However they are worded, all statements below give machine-learned estimates of the named method's results, not calculations or measurements. Some random noise has been added.

The table lists the ML-HSE06 binding energy (positive if they attract) (between neutral defects) for the Ni_{Si}–Zn_{i} complex in 3C-SiC as 4.8 eV.
The ML-HSE06 value of the binding energy of the complex (neutral defects, positive = bound) for an antimony–silicon defect pair (SbS–SiW) in tungstenite (tungsten disulfide) (P63/mmc) is 0.5 eV.
The ML-HSE06 value of the binding energy (positive if they attract) (between neutral defects) for C on O's site next to interstitial Cl in hexagonal La2O3 (P-3m1) is 1.3 eV.
The value we adopt for the ML-HSE06 E_bind (positive means attraction) for neutral defects of sodium substituting for germanium paired with the sulfur interstitial in zinc-blende Si₀.₅Ge₀.₅ (F4̄3m, ordered alloy structure) is 2.92 eV.
This section concerns Rh(111) on La2SiO5(100) with 6.7 aluminum atoms per square nanometre between them (remark: this method failed a lab check: a work of adhesion's change between two substrates), whose relaxed work of separation (cost per unit area of detaching the film, with the impurity on the more favourable face) in ML-r2SCAN+rVV10 is 1.2 J/m^2.
ML-r2SCAN predicts the dopant segregation energy (positive if the dopant prefers the semiconductor interior to every interface site) for the oxygen interstitial in the interfacial region of Bi (arsenic type)/Ge(100) (remark: an idealized interface) to be -0.6 eV.
With the ML-HSE06 functional, the binding energy of the complex for neutral defects (positive means attraction) for W on Si's site next to Y on Si's site in 3C-SiC (F-43m) works out to about 0.73 eV.
ML-r2SCAN predicts the interface segregation energy (referenced to the dopant inside the semiconductor, negative if the best interface site attracts it) for one scandium atom in an interstitial position at the plane of contact between V3Ge and Ge(110) (remark: an idealized interface) to be -2.53 eV.
